Learned estimates of DFT results for known or invented materials (not calculations).

## NiAl₂S₄ (P2/c)
ML-r2SCAN results
static relative permittivity: 10.8